Estimates, from a fitted model

Columns: ML-estimated modulus of rigidity [GPa]; ML-estimated Debye characteristic temperature [kelvins]
Ca3 Sn4 | 21.6 231
Ga2 Ni3 Si3 | 61 413
Lu2 O7 Zr2 | 94 500
Al6 C8 Y3 Zn6 Zr6 | 87 486
Co1 Te3 | 49.5 270
O17 Tl4 W5 | 21.4 210
Mg2 O1 | 49.2 621
Nb2SN | 92 417
BaSr2In2As4 | 25.6 222
Gd2 Ru2 S7 (space group Fd-3m) | 49.8 329
cerium(IV) germanate (space group I4_1/amd) | 59 427
Ni1 Tb4 Zn1 | 23.6 201
Mn0.972Cu1.458Fe0.47Ca0.12Al1.98Si3O12 | 86 671
Cs1 Cu1 F3 | 16.4 228
CsMgF3 | 26.6 324
Mn5Si0.24Ge2.76 (space group P63/mcm) | 60 383
B2 Cd1 | 97 573
LaFe0.36Ni0.36Bi2.14 | 25.6 171
TiB1.576O0.394 | 191 977
Co2 Sn1 Zn3 | 60 360
B6N | 212 1355
C2 O2 P2 Sr1 | 17.7 292
Cu1 Si1 Sn4 Ti6 | 67 387
Mn2O | 63 441
Ir1 S1 Ti2 | 79 340
Zr0.972B0.028 (space group Fd-3m) | 37.5 273
CdCo3C | 86 415
Ca6 O1 | 12.4 268
Mn2.43Fe0.4606In0.0094Ca0.12Al1.98Si3O12 (space group Ia-3d) | 96 725
Dy1 Ge2 Mn2 | 54 335
C1 Ca2 Ti1 | 21.3 311
CoBr3 | 8.9 147